Surrogate-model predictions

| compound | symmetry | case | method | remark | result |
|---|---|---|---|---|---|
| rock-salt MgO | - | Sr_Mg-Mn_Mg associate | estimated HSE | - | binding energy of the complex (Mn_Mg^{+2} + Sr_Mg^{0} → (Mn_Mg-Sr_Mg)^{+2}, isolated defects minus complex) 0.16 eV |
| WSe2 | P63/mmc | Fe interstitial migration, bulk 2H, doubly positive | estimated r²SCAN | - | migration barrier 1.01 eV |
| low quartz (SiO2) | - | Si_i-B_Si associate | ML-estimated HSE | shallow levels aren't counted | (−1/−2) CTL below the CBM 0.05 eV |
| 4H-SiC | P63mc | Cl_Si-B_C associate | ML-HSE | - | binding energy of the complex (neutral pair from neutral constituents, isolated defects minus complex) 3.44 eV |
| alpha-Al2O3 | R-3c | C on Al's site next to Cd on Al's site | surrogate HSE | - | binding energy of the complex (neutral pair from neutral constituents, isolated defects minus complex) 4.69 eV |
| Ga2O3 | C2/m | Au migration by the interstitial mechanism, β-phase, charge -1 | ML-r²SCAN | - | migration barrier 0.74 eV |
| 2H-MoS2 | - | Zn_Mo-Ge_Mo associate | estimated HSE | - | binding energy of the complex (Ge_Mo^{0} + Zn_Mo^{-1} → (Ge_Mo-Zn_Mo)^{-1}, isolated defects minus complex) 0.42 eV |
| ordered Hf0.5Zr0.5O2 | Pc | H_i-Li_Hf associate, ordered alloy phase | estimated HSE | - | binding energy of the complex (neutral pair from neutral constituents, isolated defects minus complex) 5.09 eV |
| cubic GaP | - | O_P-Hf_Ga associate | ML-estimated HSE | shallow levels aren't counted | (0/−1) CTL above the VBM 2.24 eV |
| sphalerite ZnSe | - | La_Zn-C_Se associate | ML-predicted HSE | - | binding energy of the complex (C_Se^{-2} + La_Zn^{+1} → (C_Se-La_Zn)^{-1}, isolated defects minus complex) 1.27 eV |
| Si3N4 | P63/m | In migration by the interstitial mechanism, β-phase, charge +3 | ML-estimated r²SCAN | - | migration barrier 0.14 eV |
| diamond cubic Si | - | Se_Si-Pd_Si associate | surrogate HSE | - | binding energy of the complex (neutral pair from neutral constituents, isolated defects minus complex) 1.53 eV |
| monoclinic HfO2 | - | K_i-V_Hf associate | ML-predicted HSE | shallow levels aren't counted | (−1/−3) CTL above the VBM 1.91 eV |
| wurtzite ZnO | - | K_i-As_O associate | surrogate HSE | shallow levels aren't counted | (+1/0) CTL above the VBM 1.09 eV |
| YF3 | Pnma | Pt interstitial migration, orthorhombic, net charge 0 | estimated r²SCAN | - | migration barrier 1.18 eV |
| zinc-blende CdTe | F-43m | N_Te-Mn_Cd associate | ML-estimated HSE | shallow levels aren't counted | (0/−1) CTL above the VBM 0.56 eV |